# Surrogate-model predictions for materials that may not exist (not simulated directly)

[ML-r2SCAN, quasi-harmonic to first order] Zn2Tl2Li2BaAs2Se4 (P1): mean linear thermal expansion at 300 K by r2SCAN = 16 10⁻⁶/K
[ML-r2SCAN, quasi-harmonic to first order] Ag2Ti2Na2S3O4 (F222): mean linear thermal expansion at 300 K by r2SCAN = 14 10⁻⁶/K
[ML-r2SCAN, quasi-harmonic to first order] FeErB (P4/nmm): mean linear thermal expansion at 300 K by r2SCAN = 9 10⁻⁶/K
[ML-r2SCAN, quasi-harmonic to first order] NbSb2Pt2N (I4): mean linear thermal expansion at 300 K by r2SCAN = 7 10⁻⁶/K
[ML-r2SCAN+rVV10, quasi-harmonic to first order] LaMg2ZnP3 (P63/mmc): mean linear thermal expansion at 300 K by r2SCAN = 9 10⁻⁶/K
[ML-r2SCAN, quasi-harmonic to first order] RhSr2Ge (P-1): mean linear thermal expansion at 300 K by r2SCAN = 14 10⁻⁶/K
[ML-r2SCAN+rVV10, quasi-harmonic to first order] Th3CaN4 (Pm-3m): mean linear thermal expansion at 300 K by r2SCAN = 7 10⁻⁶/K
[ML-r2SCAN, quasi-harmonic to first order] SnMnCa (P4/nmm): mean linear thermal expansion at 300 K by r2SCAN = 15 10⁻⁶/K
[ML-r2SCAN+rVV10, quasi-harmonic to first order] Na2Mg3Al5P3S7 (R3m): mean linear thermal expansion at 300 K by r2SCAN = 8 10⁻⁶/K
[ML-r2SCAN, quasi-harmonic to first order] Ta4Y5La5O25 (Cmm2): mean linear thermal expansion at 300 K by r2SCAN = 7 10⁻⁶/K
[ML-r2SCAN, quasi-harmonic to first order] Ga2Ru6C (Fm-3m): mean linear thermal expansion at 300 K by r2SCAN = 9 10⁻⁶/K
[ML-r2SCAN, quasi-harmonic to first order] Sr2CaNiBi3Pd2 (P3m1): mean linear thermal expansion at 300 K by r2SCAN = 16 10⁻⁶/K
[ML-r2SCAN, quasi-harmonic to first order] AuRh7Co4 (P-3m1): mean linear thermal expansion at 300 K by r2SCAN = 11 10⁻⁶/K
[ML-r2SCAN, quasi-harmonic to first order] Al4PtSr (Cmcm): mean linear thermal expansion at 300 K by r2SCAN = 13 10⁻⁶/K
[ML-r2SCAN, quasi-harmonic to first order] RhPd4MgY2 (Fm-3m): mean linear thermal expansion at 300 K by r2SCAN = 14 10⁻⁶/K
[ML-r2SCAN, quasi-harmonic to first order] GaY3O6 (Cmc21): mean linear thermal expansion at 300 K by r2SCAN = 8 10⁻⁶/K